At the ML-r2SCAN shifted to the HSE06 gap level, K2Cs4Te3Se8S4 [Pnma, No. 62] shows a refractive index for 589 nm light polarised parallel to the c-axis of 2.9.
According to ML-r2SCAN+U+rVV10 shifted to the HSE06 gap, S2H8NbO8Si2 [P4bm, No. 100] has a refractive index for 589 nm light polarised parallel to the c-axis of 1.7.
According to ML-r2SCAN+U shifted to the HSE06 gap, Co3O2Cl2 [Pmma, No. 51] has a refractive index for 589 nm light polarised parallel to the c-axis of 2.0.
According to ML-r2SCAN+U shifted to the HSE06 gap, AlMnNaO3 [Cmme, No. 67] has a refractive index for 589 nm light polarised parallel to the c-axis of 1.7.
According to ML-r2SCAN shifted to the HSE06 gap, Ag3Cu6Nb2TaSe12 [Pma2, No. 28] has a refractive index for 589 nm light polarised parallel to the c-axis of 3.2.
At the ML-r2SCAN shifted to the HSE06 gap level, Tl3SF7 [P4/mbm] shows a refractive index for 589 nm light polarised parallel to the c-axis of 1.9.
At the ML-r2SCAN+U shifted to the HSE06 gap level, RuCo2K9O8 [P63/m, No. 176] shows a refractive index for 589 nm light polarised parallel to the c-axis of 1.8.
According to ML-r2SCAN+U+rVV10 shifted to the HSE06 gap, TlAgNpCl6 [P-31c] has a refractive index for 589 nm light polarised parallel to the c-axis of 1.9.
According to ML-r2SCAN+U shifted to the HSE06 gap, ThVO4F [C2/c, No. 15] has a refractive index for 589 nm light polarised parallel to the c-axis of 2.0.
At the ML-r2SCAN shifted to the HSE06 gap level, HfEuCCl2F8 [R3, No. 146] shows a refractive index for 589 nm light polarised parallel to the c-axis of 1.5.
At the ML-r2SCAN+U shifted to the HSE06 gap level, WFeO4F [P4/nmm, No. 129] shows a refractive index for 589 nm light polarised parallel to the c-axis of 2.0.
According to ML-r2SCAN+U shifted to the HSE06 gap, FeY4O8 [Cmmm, No. 65] has a refractive index for 589 nm light polarised parallel to the c-axis of 2.2.
According to ML-r2SCAN shifted to the HSE06 gap, Pu2NaRb3O9 [P-3m1, No. 164] has a refractive index for 589 nm light polarised parallel to the c-axis of 2.3.
At the ML-r2SCAN+rVV10 shifted to the HSE06 gap level, Rb2AsBr5 [I4mm, No. 107] shows a refractive index for 589 nm light polarised parallel to the c-axis of 1.9.
At the ML-r2SCAN shifted to the HSE06 gap level, K6Ti2OS6 [P21/c] shows a refractive index for 589 nm light polarised parallel to the c-axis of 2.1.
According to ML-r2SCAN shifted to the HSE06 gap, TmSF [P4/nmm] has a refractive index for 589 nm light polarised parallel to the c-axis of 2.3.
At the ML-r2SCAN shifted to the HSE06 gap level, ScK3Si2O7 [P63/mmc, No. 194] shows a refractive index for 589 nm light polarised parallel to the c-axis of 1.6.
According to ML-r2SCAN+rVV10 shifted to the HSE06 gap, BiPO4 (bismuth phosphate) [Pnma, No. 62] has a refractive index for 589 nm light polarised parallel to the c-axis of 2.0.
According to ML-r2SCAN+rVV10 shifted to the HSE06 gap, RbFrGeCl6 [P312, No. 149] has a refractive index for 589 nm light polarised parallel to the c-axis of 1.7.
According to ML-r2SCAN shifted to the HSE06 gap, ZrCuKSeS2 [Cmcm, No. 63] has a refractive index for 589 nm light polarised parallel to the c-axis of 3.3.
According to ML-r2SCAN+rVV10 shifted to the HSE06 gap, Ag3Sc3TiS8 [C2/m] has a refractive index for 589 nm light polarised parallel to the c-axis of 3.3.
At the ML-r2SCAN shifted to the HSE06 gap level, Rb2TiF6 (rubidium hexafluorotitanate) [P-3m1, No. 164] shows a refractive index for 589 nm light polarised parallel to the c-axis of 1.5.
At the ML-r2SCAN+rVV10 shifted to the HSE06 gap level, CsNaS [P63/mmc] shows a refractive index for 589 nm light polarised parallel to the c-axis of 2.0.
According to ML-r2SCAN shifted to the HSE06 gap, Fe2MnS4 [Pmn21, No. 31] has a refractive index for 589 nm light polarised parallel to the c-axis of 3.4.